tetragonal Mg10Al2ZnSi3 (P-42m) / ML-DFT-r2SCAN / sunlight absorbed by an opaque piece 35.2 %
tetragonal Mg2PtGa2 (P4/mbm) / ML-DFT-r2SCAN / sunlight absorbed by an opaque piece 35.6 %
hexagonal SmRhC (P63/mmc) / ML-DFT-r2SCAN / sunlight absorbed by an opaque piece 46.5 %
orthorhombic LaP3B2 (Pca21) / ML-DFT-r2SCAN / sunlight absorbed by an opaque piece 59.4 %
tetragonal Ti2Mo2Ni (I4/mmm) / ML-DFT-r2SCAN / sunlight absorbed by an opaque piece 36.9 %
hexagonal trivanadium tetrasulfide (P63/m) / ML-DFT-r2SCAN / sunlight absorbed by an opaque piece 64.5 %
tetragonal Mg2Sc3Fe2Si3 (P42/mcm) / ML-DFT-r2SCAN / sunlight absorbed by an opaque piece 47.3 %
rhombohedral Y3Pt8In (R3m) / ML-DFT-r2SCAN / sunlight absorbed by an opaque piece 41.7 %
tetragonal CrPtIn2 (I-4m2) / ML-DFT-r2SCAN / sunlight absorbed by an opaque piece 41.4 %
V2Pd3Pt4 (C2/m) / ML-DFT-r2SCAN / sunlight absorbed by an opaque piece 31.5 %
hexagonal La2Y2SnPd12 (P-6) / ML-DFT-r2SCAN / sunlight absorbed by an opaque piece 47.7 %
LaPdIrZn5 (Imm2) / ML-DFT-r2SCAN / sunlight absorbed by an opaque piece 33.6 %